Predictions of a model fitted to DFT (not simulated directly)

ML-r²SCAN with HSE06 band edges run on HfIr3 on β-Ga2O3(001) (remark: this method failed a lab check) finished: ΦBn = 0.25 eV
ML-r²SCAN with HSE06 band edges run on Be/4H-SiC(000-1) interface (remark: this method failed a lab check) finished: ΦBn = 2.05 eV
ML-r²SCAN with HSE06 band edges run on Nb3Ga/InGaP2(001) interface (remark: this method failed a lab check) finished: ΦBn = 0.77 eV
ML-r²SCAN with HSE06 band edges run on TiSb2 on diamond(110) (remark: this method failed a lab check) finished: ΦBn = 4.21 eV
ML-r²SCAN with HSE06 band edges run on Pt3Sn/CdSe(10-10) interface (remark: this method failed a lab check) finished: ΦBn = 0.11 eV
ML-r²SCAN with HSE06 band edges run on Sc5Si3/AlAs(001) interface (remark: this method failed a lab check) finished: ΦBn = 0.56 eV
ML-r²SCAN with HSE06 band edges run on Gd3Si5 on O-terminated diamond(111) (remark: this method failed a lab check; 4f levels left out) finished: ΦBn = 2.99 eV
ML-r²SCAN with HSE06 band edges run on VNi3/AlGaN2(000-1) interface (remark: this method failed a lab check) finished: ΦBn = 2.01 eV